# Learned estimates of DFT results for possibly hypothetical materials (not calculations)

AlSi2Bi [C2/m] by ML-r²SCAN+rVV10 -> ΔHf 0.10 eV/atom
Ni3Tl4(PO4)6 [C2/m] by ML-r²SCAN+U (remark: without LO-TO splitting) -> maximum zone-center phonon frequency (no LO-TO splitting) 1182 1/cm
C7Sr8N6O2Se [Fmm2] by ML-HSE06 -> estimated band gap 3.26 eV
carbon (C) [P63/mmc], dilute limit of Si doping by ML-r²SCAN+rVV10 -> enthalpy of solution from the pure element 4.62 eV
HgIn(01-12)/PbSe(100) Schottky contact by ML-r²SCAN+rVV10 with HSE06 band edges (remark: this method failed a lab check) -> n-type barrier height -0.32 eV
RaSr2O3 [P-3m1] by ML-r²SCAN, quasi-harmonic to first order -> αV/3 at 300 K (r2SCAN) 14.0 ×10⁻⁶ K⁻¹
SrZn15TeS15 [Pmn21], Te interstitial (Te_i) by ML-HSE06 (remark: further charges may be stable) -> E(+1/0) - E_VBM 0.88 eV
Ti6AuTe [Amm2] by ML-r²SCAN -> estimated band gap 0.00 eV
amorphous La49Nb32Si19 by ML-r²SCAN (remark: a learned potential made the glass) -> gravimetric density 6.42 g/cm3
GaN/Mg0.0625Zn0.9375O heterojunction, (0001) orientation, at the in-plane lattice constant of Al0.6875Ga0.3125N by ML-HSE06 + spin-orbit coupling (remark: this method failed a lab check) -> VBO (first layer − the second layer) -0.07 eV
Na5Li2Ti5Cu3S15 [P1] by ML-r²SCAN -> electron effective mass m* 2.72 m0
lithium zinc orthophosphate (LiZnPO4) [P21/c] by ML-r²SCAN -> bulk elastic modulus 61 GPa